Machine-learning estimates, not calculations

film of Ca3SnO (110) on PbTe (110) / ML-estimated r2SCAN+rVV10 / work of separation 1.2 J/m^2